Machine-learning estimates, not calculations

| crystal | space group | system | functional | result |
|---|---|---|---|---|
| alpha-quartz SiO₂ | P3₂21 | vacancy–H defect pair (V_Si–Hᵢ) | ML-HSE06 | binding energy (positive if they attract) (v_Si(-3) + H_i(+1) → v_Si–H_i(-2)) 5.19 eV |
| monoclinic Ga₂O₃ | - | Ti–Cu defect pair (Ti_Ga–Cuᵢ) | surrogate HSE06 | binding energy (positive if they attract) (Fermi level at the conduction band's bottom) 0.26 eV |
| h-BN | - | O–Y defect pair (O_N–Y_B) | ML-estimated HSE06 | binding energy (positive if they attract) (O_N(0) + Y_B(0) → O_N–Y_B(0)) 3.02 eV |
| monoclinic HfO2 | P21/c | Na on Hf's site next to Nb on Hf's site | ML-HSE06 | binding energy (positive if they attract) (Na_Hf(-3) + Nb_Hf(-1) → Na_Hf–Nb_Hf(-4)) -0.58 eV |
| bixbyite In₂O₃ | - | Y–N defect pair (Y_In–Nᵢ) | ML-estimated HSE06 | binding energy (positive if they attract) (Y_In(0) + N_i(+2) → Y_In–N_i(+2)) 0.21 eV |
| monoclinic ZrO2 | P21/c | Sc on Zr's site next to a vacancy of Zr | surrogate HSE06 | binding energy (positive if they attract) (Sc_Zr(-1) + v_Zr(-1) → Sc_Zr–v_Zr(-2)) 0.04 eV |
| rhombohedral AlLaO₃ | R3̄c | Na–Na defect pair (Na_Al–Na_La) | ML-estimated HSE06 | binding energy (positive if they attract) (Na_Al(+1) + Na_La(0) → Na_Al–Na_La(+1)) 1.34 eV |
| zinc-blende SiC | - | C–Cl defect pair (C_Si–Clᵢ) | estimated HSE06 | binding energy (positive if they attract) (C_Si(0) + Cl_i(+1) + e⁻ → C_Si–Cl_i(0)) 1.67 eV |